Q: What does ML-HSE06 give for Al2 N2 Sr1 (R$\bar{3}$m)?
A: The electronic polarizability is 10.3 Å³ per formula unit.

Q: What does ML-r2SCAN give for Cu1 F6 Hf3 O4 (Fm$\bar{3}$m)?
A: The electronic polarizability is 17.0 Å³ per formula unit.

Q: What does ML-HSE06 give for F2 O6 S2 Zn1 (P$\bar{3}$)?
A: The electronic polarizability is 10.1 Å³ per formula unit.

Q: What does ML-r2SCAN give for Bi6 Ge9 In8 Se33 (P2$_1$/m)?
A: The electronic polarizability is 85 Å³ per formula unit.

Task: estimate the ML-HSE06 result for O3 Sm1 Y1 (Pnma).
Answer: electronic polarizability 8.6 Å³ per formula unit

Q: What does ML-r2SCAN give for Be1 S2 Zn1 (I$\bar{4}$2d)?
A: The electronic polarizability is 9.4 Å³ per formula unit.

Task: estimate the ML-HSE06 result for F6 K1 Nb1 (Fm$\bar{3}$m).
Answer: electronic polarizability 8.5 Å³ per formula unit

Q: What does ML-r2SCAN give for double perovskite Ca$_2$GaTaO$_6$?
A: The electronic polarizability is 14.0 Å³ per formula unit.